Machine-learning estimates, not calculations

When Cmcm NiB(010) on Pnma Nb2C(201) is calculated with ML-predicted r2SCAN+rVV10, the ideal work of separation (W$_{sep}$) is 4.1 J m⁻². When CuBr(110) [F$\bar{4}$3m] deposited on Cu$_2$S(101) [P4$_3$2$_1$2] is calculated with ML-predicted r2SCAN+rVV10, the ideal work of separation (W$_{sep}$) is 0.4 J m⁻². When NiSb$_2$(010) [Pnnm] deposited on LiNbO$_2$(0001) [P6$_3$/mmc] is calculated with ML-predicted r2SCAN+rVV10 (remark: this method failed a lab check: work of separation), the ideal work of separation (W$_{sep}$) is 0.7 J m⁻². When CoGe$_2$(110) [Cmce] deposited on Ti$_3$SiC$_2$(0001) [P6$_3$/mmc] is calculated with ML-predicted r2SCAN+rVV10, the ideal work of separation (W$_{sep}$) is 4.7 J m⁻². When Ta$_2$Se$_3$(10$\bar{1}$) [P2$_1$/m] deposited on MgAu(100) [Pm$\bar{3}$m] is calculated with ML-predicted r2SCAN+rVV10, the ideal work of separation (W$_{sep}$) is 1.2 J m⁻². We ran ML-predicted r2SCAN+rVV10 on Ir(100) [Fm$\bar{3}$m] deposited on CuAlO$_2$(11$\bar{2}$0) [R$\bar{3}$m] (remark: this method failed a lab check: work of separation) and found that its ideal work of separation (W$_{sep}$) is 1.9 J m⁻². We ran ML-predicted r2SCAN+rVV10 on CrB$_4$(100) [Pnnm] deposited on PtSi(011) [Pnma] and found that its ideal work of separation (W$_{sep}$) is 4.1 J m⁻². When InGaAs$_2$(001) [P$\bar{4}$m2] [zincblende (100)] deposited on ThCl$_4$(001) [I4$_1$/amd] is calculated with ML-predicted r2SCAN+rVV10, the ideal work of separation (W$_{sep}$) is 0.3 J m⁻². We ran ML-predicted r2SCAN+rVV10 on BaZnOS(010) [Cmcm] deposited on AlNbO$_4$(001) [C2/m] and found that its ideal work of separation (W$_{sep}$) is 0.5 J m⁻². When Fm-3m ThSe(100) on P-4m2 HgCdTe2(001) [zincblende (100)] is calculated with ML-predicted r2SCAN+rVV10 (remark: this method failed a lab check: work of separation), the ideal work of separation (W$_{sep}$) is 1 J m⁻². When WN(0001) [P$\bar{6}$m2] deposited on BaAg$_5$(0001) [P6/mmm] is calculated with ML-predicted r2SCAN+rVV10, the ideal work of separation (W$_{sep}$) is 3 J m⁻². We ran ML-predicted r2SCAN+rVV10 on YbIn(110) [Pm$\bar{3}$m] deposited on MoP(10$\bar{1}$1) [P$\bar{6}$m2] and found that its ideal work of separation (W$_{sep}$) is 2.8 J m⁻².